crystal & symmetry & case & theory & remark & acceptor level (0/-) below E_c [eV] \\
\hline
yttrium scandium selenide YSc3Se6 & P21/m, no. 11 & magnesium at the scandium position & ML-r2SCAN with HSE06 band edges & further charges may be stable & 1.11 \\
tungsten titanium sulfide WTiS4 & P-6m2, no. 187 & sulfur on the tungsten site & ML-r2SCAN+rVV10 with HSE06 band edges & further charges may be stable & 0.30 \\
strontium metasilicate & R-3m, no. 166 & carbon at the oxygen position & ML-HSE & further charges may be stable & 2.93 \\
mercury cadmium telluride HgCd2Te3 & Cmc21, no. 36 & antimony at the tellurium position & ML-r2SCAN+rVV10 with HSE06 band edges & further charges may be stable & 0.91 \\